Surrogate-model predictions

According to ML-r2SCAN+rVV10, CoAl (110) in contact with Ni2Si (100) (Co2Si type) (remark: this method has passed no lab check, and failed one on pairs that react) has a work of separation of 3.78 J/m².

At the ML-r2SCAN+rVV10 level, Co(0001) on YSi(010) (CrB structure) (remark: this method has passed no lab check, and failed one on pairs that react) shows a work of separation of 2.71 J/m².

At the ML-r2SCAN+rVV10 level, a Fdd2 Au2O3 (100)/Fm-3m KF (100) junction shows a work of separation of 0.48 J/m².

According to ML-r2SCAN+rVV10, a R-3m PtCoO2 (0001)/P-3m1 Ta2C (10-10) junction has a work of separation of 7.84 J/m².

According to ML-r2SCAN+rVV10, P42/nmc ZrO2(101) on C2/c Nb2O5(001) has a work of separation of 1.77 J/m².

According to ML-r2SCAN+rVV10, a P63/mmc Ru (0001)/I4/mcm W2B (211) junction has a work of separation of 5.71 J/m².

According to ML-r2SCAN+rVV10, a P4/mmm CuAu (101)/Fm-3m Al (100) junction has a work of separation of 2.75 J/m².

At the ML-r2SCAN+rVV10 level, a P-6m2 WN (10-10)/Im-3m V (100) junction shows a work of separation of 5.1 J/m².